Machine-learning estimates, not calculations

o-HfO2 (Pca21), Zr on Hf's site next to interstitial K by ML-predicted HSE06 (remark: shallow levels aren't counted) => 0/-1 level below the conduction band minimum 0.34 eV